| formula | space group | functional | result |
|---|---|---|---|
| Li5CoCl8 | Cmmm | ML-r2SCAN+U | DOS effective mass m*_DOS (holes) 7 m_0 |
| Y15Ta6In8Co2 | Cmce | ML-r²SCAN | hyperbolic bandwidth 0.00 eV |
| orthorhombic Nb5La4Au | Pmmm, orthorhombic | ML-r²SCAN | Debye-averaged speed of sound 1.9 km s⁻¹ |
| orthorhombic Zr4SiSe2 | Cmcm, orthorhombic | ML-r2SCAN+rVV10 | DOS at the Fermi level 0.48 per eV per atom |